Neural-network predictions for known or invented materials

At the ML-r2SCAN+rVV10 level, BaMoO<sub>4</sub>(112) [I4<sub>1</sub>/a]/BaSiF<sub>6</sub>(11-20) [R-3m] (remark: this method failed a lab check) shows a work of separation of 0.7 J m⁻².
At the ML-DD-RSH-CAM level, a tin-for-gallium substitution in CdGa<sub>2</sub>SiAs<sub>4</sub> (P-42m, #111) (remark: further charges may be stable) shows an ε(0/+) − E<sub>v</sub> of 1.0 eV.
At the ML-r2SCAN, quasi-harmonic to first order level, Y<sub>3</sub>Ca<sub>2</sub>Ge<sub>4</sub> (P2<sub>1</sub>/c, #14) shows an α<sub>V</sub>/3 at 300 K (r2SCAN) of 12 ppm/°C.
At the ML-DFT (r2SCAN) level, Zr7Ni10Rh5W (R3m) shows an estimated E<sub>gap</sub> of 0.0 eV.